Estimates for ideal, clean interfaces

ML-r2SCAN+rVV10 run on film of PdCoO₂(011̄2) on tetragonal BaTiO₃(110) (remark: this method failed a lab check: work of separation) finished: ideal work of separation = 0.98 J m⁻²
ML-r2SCAN+rVV10 run on film of NdTe(100) on RbF(100) (remark: this method failed a lab check: work of separation) finished: ideal work of separation = 0.31 J m⁻²
ML-r2SCAN+rVV10 run on film of Rh₂P(111) on HfSiO₄(100) (remark: this method failed a lab check: work of separation) finished: ideal work of separation = 0.81 J m⁻²
ML-r2SCAN+rVV10 run on film of MnPd(101) on TlF(001) (remark: this method failed a lab check: work of separation) finished: ideal work of separation = 0.95 J m⁻²
ML-r2SCAN+rVV10 run on film of NbAs(001) on ScB₂(0001) finished: ideal work of separation = 5.18 J m⁻²
ML-r2SCAN+rVV10 run on film of HfSe₂(0001) on Ca₃AsN(100) finished: ideal work of separation = 0.69 J m⁻²
ML-r2SCAN+rVV10 run on film of Ta₂C(011̄1) on Mo₂N(100) finished: ideal work of separation = 4.17 J m⁻²
ML-r2SCAN+rVV10 run on film of FeAl₆(001) on MgTi₂O₅(001) (remark: this method failed a lab check: work of separation) finished: ideal work of separation = 1.41 J m⁻²
ML-r2SCAN+rVV10 run on P63/mmc Pt2Si3(0001) on F-43m GaAs(110) (remark: this method failed a lab check: work of separation) finished: ideal work of separation = 1.18 J m⁻²
ML-r2SCAN+rVV10 run on film of Cu(111) on PaN(111) finished: ideal work of separation = 3.48 J m⁻²
ML-r2SCAN+rVV10 run on film of Pt(111) on Rb₂O(111) (remark: this method failed a lab check: work of separation) finished: ideal work of separation = 0.9 J m⁻²
ML-r2SCAN+rVV10 run on film of TlF(100) on RbCl(100) finished: ideal work of separation = 0.24 J m⁻²